A fitted model's guesses for real and hypothetical materials (not calculations):

Calculations on the (001) surface of SnTiSe3 (space group Pnma) (from the bulk band edges) with ML-HSE yield a VBM depth below vacuum of 5.14 eV. Calculations on the (110) surface of MoY2O6 (space group P4_2/mnm) (from the bulk band edges) with ML-HSE yield a VBM depth below vacuum of 7.61 eV. Calculations on the (110) surface of TaCrSr2S6 (space group Fm-3m) (from the bulk band edges) with ML-HSE yield a VBM depth below vacuum of 6.33 eV. Calculations on the (010) surface of BiLaO4 (space group P2/c) (from the bulk band edges) with ML-r²SCAN yield a VBM depth below vacuum of 7.38 eV. With ML-HSE, we obtain for the (100) surface of GaDy4SbS9 (space group Aea2) (from the bulk band edges) (remark: 4f levels left out) a VBM depth below vacuum of 6.16 eV. With ML-HSE, we obtain for the (110) surface of BeCdTe2 (space group Pmc2_1) (from the bulk band edges) a VBM depth below vacuum of 5.49 eV. With ML-r2SCAN+rVV10, we obtain for the (110) surface of Pb4SnSe5 (space group I4) (from the bulk band edges) a VBM depth below vacuum of 4.43 eV. With ML-r²SCAN, we obtain for the (101) surface of LiMg2AlSe4 (space group I-42m) (from the bulk band edges) a VBM depth below vacuum of 6.27 eV. Calculations on the (010) surface of SnAg2BaS4 (space group I222) (from the bulk band edges) with ML-r2SCAN+rVV10 yield a VBM depth below vacuum of 5.07 eV. Calculations on the (010) surface of AlInTe3 (space group Cc) (from the bulk band edges) with ML-HSE yield a VBM depth below vacuum of 5.41 eV. Calculations on the (100) surface of Ga4SiS4 (space group Pa-3) (from the bulk band edges) with ML-r2SCAN+rVV10 yield a VBM depth below vacuum of 6.19 eV. With ML-HSE, we obtain for the (110) surface of LaF3 (space group P4/mbm) (from the bulk band edges) a VBM depth below vacuum of 9.90 eV. Calculations on the (112) surface of Sn2OIF (space group P21/c) (from the bulk band edges) with ML-r²SCAN yield a VBM depth below vacuum of 5.43 eV. Calculations on the (210) surface of CdS (space group Fm-3m) (from the bulk band edges) with ML-HSE yield a VBM depth below vacuum of 6.00 eV. Calculations on the (110) surface of Nb2PdO6 (space group C2/c) (from the bulk band edges) with ML-HSE yield a VBM depth below vacuum of 7.04 eV. With ML-HSE, we obtain for the (010) surface of Y3SbO3 (space group C2/m) (from the bulk band edges) a VBM depth below vacuum of 2.83 eV. With ML-r2SCAN+rVV10, we obtain for the (210) surface of Sb2Te3 (space group Pnma) (from the bulk band edges) a VBM depth below vacuum of 4.92 eV. With ML-HSE, we obtain for the (131) surface of KH2VO4 (space group Fdd2) (from the bulk band edges) a VBM depth below vacuum of 8.27 eV. Calculations on the (001) surface of CoLi2Sr2O2S2 (space group I4/mmm) (from the bulk band edges) with ML-r²SCAN yield a VBM depth below vacuum of 4.62 eV. Calculations on the (100) surface of BaS3 (space group P-42_1m) (from the bulk band edges) with ML-HSE yield a VBM depth below vacuum of 6.00 eV. With ML-r²SCAN, we obtain for the (11-20) surface of BaCa6O17P4 (space group R-3m) (from the bulk band edges) a VBM depth below vacuum of 4.26 eV. Calculations on the (010) surface of FeMgS2 (space group Pmc2_1) (from the bulk band edges) with ML-r²SCAN yield a VBM depth below vacuum of 5.31 eV. With ML-r²SCAN, we obtain for the (100) surface of ZnRb2B6O11 (space group C2/c) (from the bulk band edges) a VBM depth below vacuum of 6.34 eV. With ML-r²SCAN, we obtain for the (100) surface of BeSe2 (space group Pa-3) (from the bulk band edges) a VBM depth below vacuum of 5.33 eV. With ML-HSE, we obtain for the (101) surface of Rb2AgCl3 (space group Pnma) (from the bulk band edges) a VBM depth below vacuum of 6.10 eV. With ML-HSE, we obtain for the (011) surface of NbAsO4 (space group P21/m) (from the bulk band edges) a VBM depth below vacuum of 8.13 eV. With ML-r²SCAN, we obtain for the (11-2) surface of TaIn2O6 (space group P-1) (from the bulk band edges) a VBM depth below vacuum of 6.96 eV. With ML-HSE, we obtain for the (101) surface of Ca5ZnTe6 (space group C2/m) (from the bulk band edges) a VBM depth below vacuum of 4.97 eV. With ML-r2SCAN+rVV10, we obtain for the (22-1) surface of C15H11FO (space group Cc) (from the bulk band edges) a VBM depth below vacuum of 5.54 eV. With ML-HSE, we obtain for the (001) surface of MnBi4S7 (space group C2/m) (from the bulk band edges) a VBM depth below vacuum of 5.70 eV. With ML-r²SCAN, we obtain for the (310) surface of BaHg3Ti4O12 (space group Im-3) (from the bulk band edges) a VBM depth below vacuum of 6.01 eV. Calculations on the (10-10) surface of Fe2Ir3O9 (space group P6_3/m) (from the bulk band edges) with ML-HSE yield a VBM depth below vacuum of 6.42 eV.